| Compound | Method | Remark | Formation energy per atom (E_form) [eV per atom] |
|---|---|---|---|
| Ti45B50O5 glass (at.%, 2.454 g/cc) | ML-r2SCAN+rVV10 | a learned potential made the glass | -0.59 |
| Ti7Ge28Se16S49 glass (at.%) | ML-r2SCAN+rVV10 | a learned potential made the glass | -0.38 |